Estimated by a model fitted to DFT

When migration of the As interstitial in α-quartz GeO₂ (P3₁21) (5+ charge state) is calculated with ML-estimated hybrid DFT (HSE06), the migration barrier is 1.52 eV.
When migration of the Y interstitial in bulk 2H-WS₂ (P6₃/mmc) (3+ charge state) is calculated with ML-estimated hybrid DFT (HSE06), the migration barrier is 1.46 eV.
We ran surrogate hybrid DFT (HSE06) on migration of the Re interstitial in wurtzite BeO (P6₃mc) (neutral charge state) and found that its migration barrier is 1.64 eV.
When migration of the Cr interstitial in CdTe (neutral charge state) is calculated with estimated DFT (r2SCAN), the migration barrier is 0.58 eV.
We ran surrogate DFT (r2SCAN) on vacancy-assisted diffusion of substitutional Cd on Si sites in C54 TiSi₂ (Fddd) and found that its migration barrier is 1.34 eV.
We ran estimated hybrid DFT (HSE06) on Hf migration by the interstitial mechanism in In2O3 (Ia-3) (bixbyite, charge +2) and found that its migration barrier is 1.96 eV.
When Ge migration by the interstitial mechanism in Al2O3 (C2/m) (θ-phase, charge +2) is calculated with ML-hybrid DFT (HSE06), the migration barrier is 0.87 eV.
When migration of the B interstitial in AlAs (3+ charge state) is calculated with estimated DFT (r2SCAN), the migration barrier is 1.05 eV.
When vacancy-assisted diffusion of substitutional In on N sites in TiN is calculated with estimated DFT (r2SCAN), the migration barrier is 3.78 eV.
We ran ML-estimated DFT (r2SCAN) on vanadium migration by the interstitial mechanism in HfO2 (P21/c) (monoclinic, charge +3) and found that its migration barrier is 2.6 eV.
When vanadium migration by the vacancy mechanism in Ge (Fd-3m) (diamond-cubic, on Ge's site, paired with a vacancy of Ge, charge 0) is calculated with ML-predicted hybrid DFT (HSE06), the migration barrier is 1.33 eV.
We ran surrogate hybrid DFT (HSE06) on migration of the Pd interstitial in ordered zinc-blende Si₀.₅Ge₀.₅ (F4̄3m) (2+ charge state) and found that its migration barrier is 0.63 eV.
We ran estimated DFT (r2SCAN) on migration of the Pd interstitial in rhombohedral AlLaO₃ (R3̄c) (3+ charge state) and found that its migration barrier is 1.96 eV.
We ran surrogate DFT (r2SCAN) on migration of the Sb interstitial in α-quartz SiO₂ (P3₂21) (1+ charge state) and found that its migration barrier is 0.55 eV.
When migration of the Ar interstitial in bixbyite Y₂O₃ (Ia3̄) (2- charge state) is calculated with surrogate DFT (r2SCAN), the migration barrier is 1.61 eV.
When vanadium migration by the interstitial mechanism in InGaZnO4 (P2/m) (ordered crystalline, charge +1) is calculated with ML-predicted hybrid DFT (HSE06), the migration barrier is 1 eV.
We ran estimated DFT (r2SCAN) on Ta migration by the vacancy mechanism in GaP (F-43m) (zinc-blende, on Ga's site, paired with a vacancy of Ga, charge -2) and found that its migration barrier is 2.18 eV.
When Co migration by the vacancy mechanism in C (Fd-3m) (diamond-cubic, on C's site, paired with a vacancy of C, charge 0) is calculated with estimated DFT (r2SCAN), the migration barrier is 6.79 eV.
When migration of the C interstitial in garnet Al₅Y₃O₁₂ (Ia3̄d) (neutral charge state) is calculated with estimated DFT (r2SCAN), the migration barrier is 1.47 eV.
When migration of the Ta interstitial in tetragonal SnO (P4/nmm) (2+ charge state) is calculated with ML-hybrid DFT (HSE06), the migration barrier is 1.3 eV.
We ran ML-estimated DFT (r2SCAN) on migration of the Nb interstitial in rutile SnO₂ (P4₂/mnm) (5+ charge state) and found that its migration barrier is 1.13 eV.
When migration of the N interstitial in hcp Co (P6₃/mmc) is calculated with ML-DFT (r2SCAN), the migration barrier is 1.2 eV.
When migration of the Co interstitial in tetragonal ZrO₂ (P4₂/nmc) (neutral charge state) is calculated with estimated DFT (r2SCAN), the migration barrier is 1.38 eV.
When vacancy-assisted diffusion of substitutional In on Rh sites in Rh is calculated with ML-predicted DFT (r2SCAN), the migration barrier is 2.04 eV.
When vacancy-assisted diffusion of substitutional Fe on Ga sites in GaN (4- charge state) is calculated with ML-hybrid DFT (HSE06), the migration barrier is 2.1 eV.
We ran ML-estimated DFT (r2SCAN) on migration of the Ru interstitial in 3C-SiC (F4̄3m) (1+ charge state) and found that its migration barrier is 2.16 eV.
When migration of the Ga interstitial in fluorite-type CaF₂ (Fm3̄m) (3+ charge state) is calculated with estimated DFT (r2SCAN), the migration barrier is 1.96 eV.
We ran ML-estimated DFT (r2SCAN) on vacancy-assisted diffusion of substitutional Zn on C sites in rock-salt TiC (Fm3̄m) and found that its migration barrier is 4.88 eV.
We ran surrogate hybrid DFT (HSE06) on migration of the Cu interstitial in GaAs (2+ charge state) and found that its migration barrier is 0.38 eV.
We ran ML-DFT (r2SCAN) on migration of the P interstitial in orthorhombic Si₂N₂O (Cmc2₁) (3+ charge state) and found that its migration barrier is 1.33 eV.
We ran estimated DFT (r2SCAN) on migration of the Cu interstitial in ordered ferroelectric Hf₀.₅Zr₀.₅O₂ (Pc) (neutral charge state) and found that its migration barrier is 1.21 eV.
We ran surrogate DFT (r2SCAN) on vacancy-assisted diffusion of substitutional Ge on Zn sites in ZnO (2- charge state) and found that its migration barrier is 1.31 eV.